Properties predicted by machine learning for real and hypothetical materials (not simulated directly)

When AgCu2VSe4 [C2] is calculated with ML-DFT (r2SCAN), the predicted band gap is 0.7 eV.